Values estimated by a neural network for possibly hypothetical materials.

We ran ML-PBEsol+U on Ba6Ce2ON6 (R-3) (remark: without LO-TO splitting) and found that its maximum zone-center phonon frequency (no LO-TO splitting) is 496 cm^-1. When IrMo2O6 (R-3) is calculated with ML-r²SCAN (remark: without LO-TO splitting), the maximum zone-center phonon frequency (no LO-TO splitting) is 750 cm^-1. We ran ML-r²SCAN on Zn(NO3)2 (R3) (remark: without LO-TO splitting) and found that its maximum zone-center phonon frequency (no LO-TO splitting) is 1466 cm^-1. When Ba3HfTe16As (P2_1/m) is calculated with ML-r2SCAN+rVV10 (remark: without LO-TO splitting), the maximum zone-center phonon frequency (no LO-TO splitting) is 205 cm^-1. When Ca3Ag2Cu2P4 (P-3m1) is calculated with ML-r²SCAN (remark: without LO-TO splitting), the maximum zone-center phonon frequency (no LO-TO splitting) is 328 cm^-1. We ran ML-r²SCAN on Y2RuPd (P4/mmm) (remark: without LO-TO splitting) and found that its maximum zone-center phonon frequency (no LO-TO splitting) is 194 cm^-1. We ran ML-r2SCAN+U on Co2SbF7 (P-3m1) (remark: without LO-TO splitting) and found that its maximum zone-center phonon frequency (no LO-TO splitting) is 526 cm^-1. We ran ML-r²SCAN on TbCoGa5 (Cmcm) (remark: without LO-TO splitting) and found that its maximum zone-center phonon frequency (no LO-TO splitting) is 269 cm^-1. When ZrRu7O16 (Immm) is calculated with ML-HSE (remark: without LO-TO splitting), the maximum zone-center phonon frequency (no LO-TO splitting) is 748 cm^-1. When Mg2Cu3O5 (Cmmm) is calculated with ML-PBEsol+U (remark: without LO-TO splitting), the maximum zone-center phonon frequency (no LO-TO splitting) is 594 cm^-1. We ran ML-r2SCAN+rVV10 on Ca3SiO (I4_1/a) (remark: without LO-TO splitting) and found that its maximum zone-center phonon frequency (no LO-TO splitting) is 422 cm^-1. When SmIO5 (C2/c) is calculated with ML-HSE (remark: without LO-TO splitting), the maximum zone-center phonon frequency (no LO-TO splitting) is 845 cm^-1. When Bi2CoF12 (P-1) is calculated with ML-r2SCAN+rVV10 (remark: without LO-TO splitting), the maximum zone-center phonon frequency (no LO-TO splitting) is 616 cm^-1. When RaAg2HfO4 (I222) is calculated with ML-r²SCAN (remark: without LO-TO splitting), the maximum zone-center phonon frequency (no LO-TO splitting) is 690 cm^-1. When AuS (C2/m) is calculated with ML-r2SCAN+rVV10 (remark: without LO-TO splitting), the maximum zone-center phonon frequency (no LO-TO splitting) is 378 cm^-1. We ran ML-r²SCAN on Na2Mg3F8 (C2/m) (remark: without LO-TO splitting) and found that its maximum zone-center phonon frequency (no LO-TO splitting) is 517 cm^-1. We ran ML-r²SCAN on Sc5SiSe4 (I4/m) (remark: without LO-TO splitting) and found that its maximum zone-center phonon frequency (no LO-TO splitting) is 344 cm^-1. We ran ML-r²SCAN on Y2TiO5 (P6_3mc) (remark: without LO-TO splitting) and found that its maximum zone-center phonon frequency (no LO-TO splitting) is 802 cm^-1. When Ba2HfO4 (I4/mmm) is calculated with ML-r²SCAN (remark: without LO-TO splitting), the maximum zone-center phonon frequency (no LO-TO splitting) is 564 cm^-1. We ran ML-r²SCAN on Gd5Y11O24 (P1) (remark: without LO-TO splitting) and found that its maximum zone-center phonon frequency (no LO-TO splitting) is 590 cm^-1. When W2Zn (I4/mmm) is calculated with ML-r²SCAN (remark: without LO-TO splitting), the maximum zone-center phonon frequency (no LO-TO splitting) is 251 cm^-1. We ran ML-r²SCAN on Ca4RhO6 (R-3c) (remark: without LO-TO splitting) and found that its maximum zone-center phonon frequency (no LO-TO splitting) is 609 cm^-1. When La2Ni2Rh (Immm) is calculated with ML-r²SCAN (remark: without LO-TO splitting), the maximum zone-center phonon frequency (no LO-TO splitting) is 181 cm^-1. When IrZn2SbO6 (R3) is calculated with ML-r²SCAN (remark: without LO-TO splitting), the maximum zone-center phonon frequency (no LO-TO splitting) is 697 cm^-1.